# Approximate values from a learned model for known or invented materials (not calculations)

We ran ML-r2SCAN on SrCaSi₂ (Pmc2₁, No. 26) and found that its reflectance (633 nm) is 39.1 %.
When Ti₄Ga₈Ge₆N₃ (P1, No. 1) is calculated with ML-r2SCAN, the reflectance (633 nm) is 58.2 %.